Calculated results with some random noise added

According to approximate hybrid DFT (HSE06), Ca on Al's site next to Si on Al's site in α-Al2O3 (R-3c) has a pairing energy (Ca_Al[-] + Si_Al[-] ⇌ (Ca_Al–Si_Al)[2-], > 0 is attractive) of 0.33 eV.

According to approximate hybrid DFT (HSE06), Va_O–N_O in HfZrO4 (Pc) (ordered alloy) (remark: a level of N_O–v_O may be missing) has a pairing energy (N_O[-] + Va_O[-] ⇌ (N_O–Va_O)[2-], > 0 is attractive) of -0.43 eV.

According to approximate hybrid DFT (HSE06), Cl_C–C_Si in 4H-SiC (remark: C_Si–Cl_C can rearrange into a lower defect) has a pairing energy (C_Si[0] + Cl_C[3+] ⇌ (C_Si–Cl_C)[3+], > 0 is attractive) of 1.4 eV.

At the approximate hybrid DFT (HSE06) level, N_O–Al_Hf in baddeleyite-type HfO2 shows a pairing energy (Al_Hf[-] + N_O[-] ⇌ (Al_Hf–N_O)[2-], > 0 is attractive) of -0.49 eV.